Estimated by a model fitted to DFT

- w-AlN, (Mn(Al) + Li(Al)) complex: estimated hybrid DFT (HSE06) pairing energy for EF at the CBM (> 0 is attractive) -1.06 eV
- alpha-Al₂O₃, (Crᵢ + Fe(Al)) complex: surrogate hybrid DFT (HSE06) pairing energy for Fe(Al)′ + Crᵢ′ -> (Fe(Al)–Crᵢ)′′ (> 0 is attractive) 1.18 eV
- SnO (space group P4/nmm), Ta migration by the interstitial mechanism, tetragonal, charge +3: ML-estimated DFT (r2SCAN) migration barrier 1.21 eV
- diamond-cubic Ge (space group Fd3̄m), (Te(Ge) + As(Ge)) complex: ML-estimated hybrid DFT (HSE06) pairing energy for neutral defects (> 0 is attractive) 0.29 eV